Surrogate-model predictions

## I-42d ZnSiAs2(110) on F-43m ErNiSb(110)
ML-estimated r2SCAN+rVV10 results
work of separation: 1.54 J/m²

## film of Al(100) [Fm-3m] on NbRh3(110) [Pm-3m]
ML-estimated r2SCAN+rVV10 results
work of separation: 5.14 J/m²